Estimated by a model fitted to DFT

formula	theory	remark	work of separation [J m⁻²]
TaAs2(10-1) grown on Rb2O(100)	ML-r2SCAN+rVV10	this method failed a lab check: work of separation	0.59
Fm-3m TaC(100) on Cmcm Nb2B3(010)	ML-r2SCAN+rVV10	-	5.37
Y2BiO2(101) grown on Sc4C3(100)	ML-r2SCAN+rVV10	this method failed a lab check: work of separation	1.82
TiN(001) (rock salt structure)/Ca(001) interface	ML-r2SCAN+rVV10	this method has passed no lab check, and failed one on pairs that react	1.06